Estimates, from a fitted model

Columns: ML-estimated band gap [electron-volts]; ML-estimated static relative permittivity
Cd12Pb17(B4O29)2 is 2.2 15.3
Be₂Se₄Si is 3.1 8.0
Ba2GdInS5 is 2.9 15.4
BaZrS1.6Se1.4 is 1.5 60
Ag5BiGe4O16Zr2 is 2.8 25.1
Cd₀.₅₆Ca₀.₄₄O (Fm3̄m) is 3.2 15.4
CuRh₀.₉₇Mn₀.₀₃O₂ is 2.0 10.6
Sr5Y2Ce2BaS12 is 2.4 14.7
NaNb2AsS10 is 1.8 9.6
Cs2Cd0.95Mn0.05Cl4 is 4.5 6.9
TaTlCu2Se4 is 1.9 9.3
YTlSe₂ is 1.5 22.6
K₂Hg₃(SiSe₄)₂ (Aea2) is 2.2 13.3
Na₂CuSbO₃ is 2.2 8.3
Rb₆Tl₄Nb₂Te₁₅Mn is 0.77 12.4
Cs₂TiAg₂Se₄ is 2.0 9.1
ScZn₂TaO₆ is 4.3 23.6
Mg₂TaGaN₄ is 3.6 11.1
SrMgSn0.4Si0.6Se4 is 2.4 10.6
Ho₁.₅₃Sb₀.₄₇Te₁.₈₅Se₁.₁₅ is 0.55 32.5
Y₄OI₅ (C2/m) is 0.65 10.3
Cr2Fe0.7Co0.3S4 is 0.74 19.6
Ga1.92Fe0.08O3 is 4.3 12.1
Gd₃I₃MoO₆ is 2.2 13.8